Machine-learning estimates, not calculations

4H-SiC (P6₃mc, #186), silicon-site magnesium neighboring silicon-site nitrogen (MgSi–NSi)
functional: ML-HSE06
remark: shallow levels aren't counted
(+1/0) charge transition level above the VBM: 0.37 eV

θ-Al2O3 (C2/m), interstitial Cl next to interstitial Cr
functional: surrogate HSE06
association energy (Clᵢ× + Crᵢ•• -> (Clᵢ-Crᵢ)••, > 0 is attractive): 0.66 eV

monoclinic ZrO₂, zirconium-site boron neighboring zirconium-site barium (BZr–BaZr)
functional: surrogate HSE06
remark: shallow levels aren't counted
(0/-1) charge transition level above the VBM: 0.98 eV

monoclinic HfO₂ (P2₁/c, #14), hafnium-site lanthanum neighboring oxygen-site tellurium (LaHf–TeO)
functional: ML-predicted HSE06
association energy (La_Hf′ + Te_O•••••• -> (La_Hf-Te_O)•••••, > 0 is attractive): 1.86 eV